Properties predicted by machine learning for real and hypothetical materials (not first-principles results).

Task: estimate the ML-DD-RSH-CAM result for W on Ta's site in Li8TaV7O24 [R3] (remark: further charges may be stable).
Answer: trap level E<sub>t</sub> − E<sub>v</sub> (0/−1) 4.35 eV

Q: What does ML-r2SCAN with HSE06 band edges give for the H<sub>i</sub> defect in Li<sub>2</sub>O<sub>2</sub> [P6<sub>3</sub>/mmc] (remark: further charges may be stable)?
A: The trap level E<sub>t</sub> − E<sub>v</sub> (0/−1) is 1.48 eV.

Task: estimate the ML-HSE06 result for the F<sub>S</sub> defect in TeS<sub>5</sub> [C2] (remark: further charges may be stable).
Answer: trap level E<sub>t</sub> − E<sub>v</sub> (0/−1) 1.22 eV

Task: estimate the ML-HSE06 result for the Al<sub>i</sub> defect in Al<sub>7</sub>Si<sub>2</sub>N<sub>9</sub> [R-3m] (remark: further charges may be stable).
Answer: trap level E<sub>t</sub> − E<sub>v</sub> (0/−1) 3.15 eV

Task: estimate the ML-HSE06 result for the V<sub>S</sub> defect in ZnIn<sub>3</sub>S<sub>4</sub> [R-3m] (remark: further charges may be stable).
Answer: trap level E<sub>t</sub> − E<sub>v</sub> (0/−1) 1.53 eV

Q: What does ML-r2SCAN+rVV10 with HSE06 band edges give for the N<sub>S</sub> defect in Ba<sub>2</sub>BiInS<sub>5</sub> [Cmc2<sub>1</sub>] (remark: further charges may be stable)?
A: The trap level E<sub>t</sub> − E<sub>v</sub> (0/−1) is 0.53 eV.

Task: estimate the ML-HSE06 result for the V<sub>O</sub> defect in C<sub>15</sub>H<sub>13</sub>MnNO<sub>5</sub> [P-1] (remark: further charges may be stable).
Answer: trap level E<sub>t</sub> − E<sub>v</sub> (0/−1) 2.63 eV

Q: What does ML-DD-RSH-CAM give for O vacancy in PtSc7Mo12O48 [P1] (remark: further charges may be stable)?
A: The trap level E<sub>t</sub> − E<sub>v</sub> (0/−1) is 4.31 eV.